Estimates, from a fitted model

ML-estimated compressional wave velocity [km/s]
Cu2.99Ag0.01SbSe4 = 4.0
SnKS3 = 3.5
LiBr0.95Cl0.05 = 3.6
Nb0.83K0.17CrSb = 4.5
SrZn0.1Fe1.9As2 = 4.4
MnV2N = 7.1
CdCuGaS3 = 4.9
SnCrTe3 = 2.8